Surrogate-model predictions

Compound & Symmetry & System & Theory & Remark & 0/-1 charge-state transition energy above the VBM [eV] \\
\hline
bixbyite In2O3 & Ia-3 & Ag_In-Cu_i complex & surrogate HSE06 & shallow levels aren't counted & 2.39 \\